Estimated by a model fitted to DFT

When Si substituting for O next to Li substituting for Cu in cuprite (Cu2O) is calculated with ML-DFT-HSE06 (remark: shallow levels aren't counted), the transition level above valence band (+1/0) is 0.27 eV.
When W substituting for Si next to Al substituting for C in 3C-SiC (No. 216) is calculated with estimated DFT-HSE06 (remark: shallow levels aren't counted), the transition level above valence band (+1/0) is 1.92 eV.
When an interstitial Co atom next to Zr substituting for Al in sapphire (Al2O3) is calculated with ML-predicted DFT-HSE06 (remark: shallow levels aren't counted), the transition level above valence band (+2/+1) is 5.28 eV.
When Sc substituting for Al next to La substituting for Al in wurtzite AlN is calculated with surrogate DFT-HSE06 (remark: shallow levels aren't counted), the transition level above valence band (+2/+1) is 0.08 eV.
We ran ML-DFT-HSE06 on Nb substituting for B next to Mo substituting for B in h-BN (No. 194) (remark: shallow levels aren't counted) and found that its transition level above valence band (-1/-2) is 5.3 eV.
When Mg substituting for Sn next to F substituting for O in tetragonal rutile SnO2 is calculated with ML-predicted DFT-HSE06 (remark: shallow levels aren't counted), the transition level above valence band (0/-1) is 0.9 eV.
We ran ML-predicted DFT-HSE06 on Mg substituting for Si next to Cd substituting for Si in beta-Si3N4 (remark: shallow levels aren't counted) and found that its transition level above valence band (-3/-4) is 3.07 eV.
When Al on In's site next to Nb on In's site in zinc-blende InP (F-43m) is calculated with ML-DFT-HSE06 (remark: shallow levels aren't counted), the transition level above valence band (+1/0) is 1.02 eV.
When Na substituting for La next to Hf substituting for Al in rhombohedral AlLaO3 is calculated with ML-estimated DFT-HSE06 (remark: shallow levels aren't counted), the transition level above valence band (+1/0) is 0.27 eV.
We ran ML-predicted DFT-HSE06 on Ag on Si's site next to Nb on Si's site in Si2N2O (Cmc21) (remark: shallow levels aren't counted) and found that its transition level above valence band (-2/-3) is 5 eV.
When interstitial Cl next to interstitial Ni in wurtzite ZnO (P63mc) is calculated with ML-estimated DFT-HSE06 (remark: shallow levels aren't counted), the transition level above valence band (+2/+1) is 1.64 eV.
We ran estimated DFT-HSE06 on Mg on Ge's site next to Ti on Ge's site in alpha-quartz GeO2 (P3121) (remark: shallow levels aren't counted) and found that its transition level above valence band (-1/-2) is 3.14 eV.
When P on O's site next to a vacancy of Hf in HfZrO4 (Pc) (an ordered alloy) is calculated with estimated DFT-HSE06 (remark: shallow levels aren't counted), the transition level above valence band (+3/+1) is 2.61 eV.
When Sb substituting for Si next to B substituting for Si in alpha-quartz SiO2 (No. 154) is calculated with ML-predicted DFT-HSE06 (remark: shallow levels aren't counted), the transition level above valence band (0/-2) is 5.64 eV.
When Ga on S's site next to a vacancy of S in zinc-blende ZnS (F-43m) is calculated with estimated DFT-HSE06 (remark: shallow levels aren't counted), the transition level above valence band (+1/-1) is 1.88 eV.
We ran ML-DFT-HSE06 on a lattice vacancy next to a substitutional Zr dopant in cubic diamond (C) (remark: shallow levels aren't counted) and found that its transition level above valence band (-1/-2) is 3.35 eV.
When As on B's site next to a vacancy of B in cubic BAs (F-43m) is calculated with surrogate DFT-HSE06 (remark: shallow levels aren't counted), the transition level above valence band (+1/0) is 0.55 eV.
We ran ML-DFT-HSE06 on As on O's site next to interstitial Mn in monoclinic ZrO2 (P21/c) (remark: shallow levels aren't counted) and found that its transition level above valence band (+8/+6) is 1.22 eV.
When the Sr vacancy next to W substituting for Sr in tetragonal TiSrO3 (No. 140) is calculated with estimated DFT-HSE06 (remark: shallow levels aren't counted), the transition level above valence band (+3/+2) is 0.11 eV.
When Be on Hf's site next to interstitial Cu in monoclinic HfO2 (P21/c) is calculated with ML-DFT-HSE06 (remark: shallow levels aren't counted), the transition level above valence band (+2/+1) is 0.55 eV.
We ran ML-predicted DFT-HSE06 on a substitutional Pd dopant next to a substitutional Lu dopant in diamond cubic Si (remark: shallow levels aren't counted) and found that its transition level above valence band (+1/0) is 0.5 eV.
When N substituting for O next to Fe substituting for Be in wurtzite BeO (No. 186) is calculated with ML-estimated DFT-HSE06 (remark: shallow levels aren't counted), the transition level above valence band (0/-1) is 5.06 eV.
When Zr substituting for Mg next to Na substituting for Mg in MgO (No. 225) is calculated with estimated DFT-HSE06 (remark: shallow levels aren't counted), the transition level above valence band (+1/0) is 5.13 eV.
When an interstitial Li atom next to Mo substituting for Ga in β-Ga2O3 is calculated with surrogate DFT-HSE06 (remark: shallow levels aren't counted), the transition level above valence band (+2/+1) is 2.72 eV.